# Properties predicted by machine learning for possibly hypothetical materials (not simulated directly)

We ran ML-HSE06 hybrid DFT on amorphous SiYON (23.3 at.% Si, 14.9 at.% Y, 47.6 at.% O and 14.2 at.% N) (remark: a learned potential made the glass) and found that its estimated gap with tail states is 4.65 eV.

We ran ML-HSE06 hybrid DFT on amorphous As-S-Si (33 at.% S and 24 at.% Si, balance As) (remark: a learned potential made the glass) and found that its estimated gap without tail states is 2.36 eV.

When amorphous silicon yttrium titanium oxide (Si0.38Y0.33Ti0.29O1.835) is calculated with ML-HSE06 hybrid DFT (remark: a learned potential made the glass), the estimated gap with tail states is 4.59 eV.

When amorphous AlYScON (28.4 at.% Al, 8.1 at.% Y, 4.1 at.% Sc, 56.4 at.% O and 3 at.% N) is calculated with ML-HSE06 hybrid DFT (remark: a learned potential made the glass), the estimated gap with tail states is 4.74 eV.